Surrogate-model predictions

ML-predicted r2SCAN+rVV10 gives C2/m Ni3Sn4(001) on F-43m CdS(110) (remark: this method failed a lab check: work of separation) an ideal work of separation (W_sep) of 0.95 J m-2. ML-predicted r2SCAN+rVV10 gives P4/nmm NaMgAs(101) on Pm-3m BaZrO3(100) an ideal work of separation (W_sep) of 1.48 J m-2. ML-predicted r2SCAN+rVV10 predicts that I4/m Zr5Te4(110) on I41md NbAs(001) has an ideal work of separation (W_sep) of 2.31 J m-2. ML-predicted r2SCAN+rVV10 predicts that AgMg(110) on ZrSiO4(101) (zircon structure) (remark: this method failed a lab check: a work of adhesion's change between two substrates) has a separation work of 1.44 J m-2. ML-predicted r2SCAN+rVV10 predicts that Im-3m W(111) on Fm-3m Na2O(111) (remark: this method failed a lab check: work of separation) has an ideal work of separation (W_sep) of 1.58 J m-2. ML-predicted r2SCAN+rVV10 predicts that Fm-3m LaMg3(110) on C2/m AlNbO4(110) (remark: this method failed a lab check: work of separation) has an ideal work of separation (W_sep) of 1.63 J m-2. ML-predicted r2SCAN+rVV10 gives P63/mmc PdTe(10-10) on Cmcm TaB(010) an ideal work of separation (W_sep) of 3.46 J m-2. ML-predicted r2SCAN+rVV10 predicts that Pnma HfSi(001) on Im-3m Na(110) has an ideal work of separation (W_sep) of 1.06 J m-2. ML-predicted r2SCAN+rVV10 predicts that I-42d AgInS2(110) on F-43m BeTe(110) has an ideal work of separation (W_sep) of 1.27 J m-2. ML-predicted r2SCAN+rVV10 gives Pm-3m YZn(100) on I-42d SiO2(100) (remark: this method failed a lab check: work of separation) an ideal work of separation (W_sep) of 2.89 J m-2. ML-predicted r2SCAN+rVV10 predicts that Pnma SrTa2O6(100) on R-3 MnTiO3(01-12) has an ideal work of separation (W_sep) of 1.34 J m-2. ML-predicted r2SCAN+rVV10 predicts that I4/mcm Zr2Ni(110) on P-31c Ti6O(10-10) has an ideal work of separation (W_sep) of 4.16 J m-2. ML-predicted r2SCAN+rVV10 predicts that Im-3m Mo(111) on Fd-3m YRh2(100) has an ideal work of separation (W_sep) of 4.11 J m-2. ML-predicted r2SCAN+rVV10 gives F-43m InAs(111)A on Fm-3m PbS(111) an ideal work of separation (W_sep) of 0.56 J m-2. ML-predicted r2SCAN+rVV10 gives Fdd2 PtF4(100) on C2/m Ga2O3(100) an ideal work of separation (W_sep) of 1 J m-2. ML-predicted r2SCAN+rVV10 predicts that Fm-3m TiC(100) on R-3 CaPtF6(11-20) (remark: this method failed a lab check: work of separation) has an ideal work of separation (W_sep) of 1.61 J m-2.